Surrogate-model predictions

ferroelectric orthorhombic hafnium oxide, defect pair of a carbon substitutional on hafnium and a fluorine substitutional on oxygen (CHf–FO) | ML-HSE06 | association energy ((C$_\text{Hf}$-F$_\text{O}$) (q = -1) from C$_\text{Hf}$ (q = -2) + F$_\text{O}$ (q = +1), energy cost of separating the pair) 1.12 eV
diamond cubic silicon, defect pair of copper at an interstitial site and iron at an interstitial site (Cu$_\text{i}$–Fe$_\text{i}$) | surrogate HSE06 | association energy ((Cu$_\text{i}$-Fe$_\text{i}$) (q = 0) from Cu$_\text{i}$ (q = 0) + Fe$_\text{i}$ (q = 0), energy cost of separating the pair) 0.42 eV
alpha-calcium fluoride, defect pair of a tantalum substitutional on calcium and lithium at an interstitial site (Ta$_\text{Ca}$–Li$_\text{i}$) | surrogate HSE06 | association energy (neutral defects, energy cost of separating the pair) 1.79 eV
wurtzite ZnO (P63mc), Mg on Zn's site next to interstitial Mn | ML-estimated HSE06 | association energy (E$_F$ = E$_v$ + E$_g$/2, energy cost of separating the pair) 0.06 eV
β-Ga2O3 (C2/m), Sb on Ga's site next to interstitial F | ML-estimated HSE06 | association energy (neutral defects, energy cost of separating the pair) 2.66 eV
HZO (#7), defect pair of a lithium substitutional on hafnium and a scandium substitutional on zirconium (LiHf–ScZr), an ordered alloy | estimated HSE06 | association energy ((Li$_\text{Hf}$-Sc$_\text{Zr}$) (q = +1) from Li$_\text{Hf}$ (q = +1) + Sc$_\text{Zr}$ (q = 0), energy cost of separating the pair) 1.01 eV
wurtzite gallium nitride (#186), defect pair of a scandium substitutional on gallium and interstitial nitrogen (Sc$_\text{Ga}$–N$_\text{i}$) | ML-predicted HSE06 | association energy ((Sc$_\text{Ga}$-N$_\text{i}$) (q = 0) from Sc$_\text{Ga}$ (q = 0) + N$_\text{i}$ (q = 0), energy cost of separating the pair) 0.52 eV
diamond-cubic germanium, defect pair of nitrogen at a substitutional site and tellurium at a substitutional site (NGe–TeGe) | estimated HSE06 | association energy ((N$_\text{Ge}$-Te$_\text{Ge}$) (q = +1) from N$_\text{Ge}$ (q = -1) + Te$_\text{Ge}$ (q = +2), energy cost of separating the pair) 1.77 eV
4H-SiC (P63mc), Pd on C's site next to S on C's site | estimated HSE06 | association energy ((Pd$_\text{C}$-S$_\text{C}$) (q = -1) from Pd$_\text{C}$ (q = -2) + S$_\text{C}$ (q = +1), energy cost of separating the pair) 1.3 eV
bixbyite In2O3 (Ia-3), F on O's site next to interstitial O | surrogate HSE06 | association energy (Fermi level at the host's own trapped hole's level, energy cost of separating the pair) -0.87 eV
2H-tungsten diselenide, defect pair of a nitrogen substitutional on selenium and manganese at an interstitial site (N$_\text{Se}$–Mn$_\text{i}$) | ML-predicted HSE06 | association energy (p-type limit, E$_F$ = E$_v$, energy cost of separating the pair) 1.29 eV
IGZO (#10), defect pair of an aluminum substitutional on gallium and a strontium substitutional on zinc (AlGa–SrZn), an ordered alloy | ML-estimated HSE06 | association energy ((Al$_\text{Ga}$-Sr$_\text{Zn}$) (q = 0) from Al$_\text{Ga}$ (q = 0) + Sr$_\text{Zn}$ (q = 0), energy cost of separating the pair) 0.03 eV